Surrogate-model predictions for real and hypothetical materials (not simulated directly)

compound & space group & case & method & remark & result \\
\hline
O7 Re2 Tc1 & I4̄m2 & - & ML-r²SCAN & - & formation energy -1.6 eV per atom \\
Na2 Te3 & C2/m & - & ML-HSE & - & predicted energy gap 0.9 eV \\
interface of LiTaO₃ with PbHfO₃, pseudomorphic on BaHf₀.₇₅Ge₀.₂₅O₃(001) & - & - & an ML model of a dielectric-dependent hybrid + spin-orbit coupling & this method failed a lab check & conduction band discontinuity ΔE_c (positive if higher in the second layer) -0.1 eV \\
film of amorphous Si₀.₆Ti₀.₄O₂ on 4H-SiC & - & - & ML-r2SCAN with hybrid band edges & a learned potential made the glass; this method failed a lab check & conduction band offset (CBO, the insulator relative to the semiconductor) 0.9 eV \\
SiO₂/HfO₂ (amorphous, oxide dipole layer with Zr/Pm = 75/25) & - & - & ML-r²SCAN & a learned potential made the glass; this method failed a lab check; the HfO2 is largely crystalline & V_th shift -0.21 V \\
interface of Ba₀.₅Sr₀.₅Sn₀.₅Ti₀.₅O₃ with KSbO₃, pseudomorphic on PbHfO₃(001) & - & - & an ML model of a dielectric-dependent hybrid + spin-orbit coupling & this method failed a lab check & conduction band discontinuity ΔE_c (positive if higher in the second layer) -3.5 eV \\
Cd2SnSiP4 & I-42m & - & ML-HSE & - & formation energy -0.2 eV per atom \\
MnIn3N5 & P3m1 & - & ML-r²SCAN & - & bulk modulus B_0 145 GPa \\
amorphous SiO₂ with a Ba₃Pt overlayer & - & - & ML-r²SCAN & a learned potential made the glass & unrelaxed work of adhesion 2.4 J/m2 \\
ZnSc2S4 & Imma & - & ML-HSE & - & predicted energy gap 1.7 eV \\
Ni3 O8 Si1 Zn2(110) & C2/m & - & ML-r²SCAN & - & E_vac − E_F 5.3 eV \\
MnSc2O4 & Fd-3m & at 300 K & ML-r²SCAN & - & isotopically pure lattice thermal conductivity 18 W/m-K \\
Mg2 O5 Te1 & Cmcm & - & ML-r²SCAN & - & clamped-ion dielectric permittivity ε(∞) 3.2 \\
glassy Co₀.₆₈Zr₀.₁₃B₀.₁₉ & - & - & ML-r²SCAN & a learned potential made the glass & energy of formation from the elements -0.1 eV per atom \\
amorphous ZrO₂ with an AuLa overlayer, interfacial oxygen 7 nm⁻² & - & - & ML-r²SCAN & a learned potential made the glass; this method failed a lab check & effective gate work function φ_m,eff 3.7 eV \\
Pd3 Rb6 Re2 Si4 & P2₁ & - & ML-r²SCAN & - & rigidity modulus 9 GPa \\
interface of Al₀.₉₃₇₅Ga₀.₀₆₂₅N with In₀.₁₂₅Ga₀.₈₇₅N, pseudomorphic on Al₀.₆₈₇₅Ga₀.₃₁₂₅N(101̄0) & - & - & ML-HSE06 + spin-orbit coupling & this method failed a lab check & conduction band discontinuity ΔE_c (positive if higher in the second layer) -1.4 eV \\
Hf5 Mg6 Ti6 Zr3 & P4/nmm & - & ML-r²SCAN & - & predicted energy gap 0.0 eV \\
As3 In1 Sr3 & Pnma & - & ML-r2SCAN+rVV10 & - & average lattice thermal conductivity κ_L at 300 K without isotope scattering (Boltzmann transport equation, r2SCAN) 1.6 W/m-K \\
Ac3 Ca1 Rh1 & Pm3̄m & - & ML-r²SCAN & - & predicted energy gap 0.0 eV \\
Sb3Sr on amorphous SiO2 & - & - & ML-r²SCAN & a learned potential made the glass; this method failed a lab check & effective gate work function φ_m,eff 3.3 eV \\
Pd3 S2 Sn2(211) & I2₁3 & - & ML-r2SCAN+rVV10 & - & surface energy per unit area 0.8 J/m2 \\
GeAs2 & Pbam & C on As's site & ML-r2SCAN+rVV10 with HSE06 band edges & further charges may be stable & acceptor ionization energy (0/-1) 0.3 eV \\
Bi4 S5 Te1 & I4/m & V_S[0], S-rich conditions & ML-r2SCAN+rVV10 & - & formation energy 1.5 eV \\